These calculated values have been blurred a little, so none is exact

compound, space group, case, functional, remark, result
m-HfO2, -, silicon dopant on a hafnium site complexed with a tungsten dopant on a hafnium site, approximate HSE06, -, E_c − ε(0/+) 2.06 eV
anatase TiO2, I41/amd, N on O's site next to N on O's site, approximate HSE06, N_O–N_O(+6) may not be converged; a level of N_O–N_O may be missing, E_c − ε(4+/6+) 1.99 eV
C, Fd-3m, As on C's site next to Mg on C's site, approximate HSE06, -, E_c − ε(0/+) 3.1 eV
InGaZnO4, P2/m, "fluorine dopant on an oxygen site complexed with a tungsten dopant on an indium site, ordered alloy", approximate HSE06, -, E_c − ε(2+/3+) 0.61 eV